# ML estimates for possibly hypothetical materials

MnBa4Si3 (space group Amm2), (100) face by ML-RPBE -> E_ad of H using RPBE -0.49 eV
F2CeRu (space group Fm-3m), (110) face by ML-RPBE -> E_ad of N using RPBE -0.06 eV
Y4As3S (space group P-6m2), (10-10) face by an ML model of the study of adsorption in HSE06 (starting from r2SCAN's structures) -> H adsorption energy (HSE06) -0.47 eV
YPO4 (space group C2/m), (010) surface by ML-RPBE -> E_ad of O using RPBE 2.84 eV
CaMnCoCuGe2N2 (space group Pmm2), (111) surface by ML-DFT (r2SCAN) -> E_ad of C using r²SCAN 2.81 eV
BaCa2Ir (space group Cmcm), (111) face by ML-RPBE -> E_ad of H using RPBE -0.59 eV
Sc9Nb3Si4 (space group P1), (1-10) face by ML-RPBE -> E_ad of N using RPBE -2.92 eV
SrGaCu4As6 (space group P63/mmc), (10-10) surface by ML-DFT (r2SCAN) -> E_ad of F using r²SCAN -1.19 eV